BaPtPb6 intermetallic (P63/mmc, #194) by ML-r2SCAN -> bare plasma frequency ω_pl 3.68 eV
Nb15Rh intermetallic (Pm-3m, #221) by ML-r2SCAN -> bare plasma frequency ω_pl 6.58 eV
Nb2(PO4)3 (C2/c, #15) by ML-r2SCAN -> bare plasma frequency ω_pl 0.68 eV
zirconium tantalum sulfide (ZrTaS4) (C2/m, #12) by ML-r²SCAN+rVV10 -> bare plasma frequency ω_pl 3.70 eV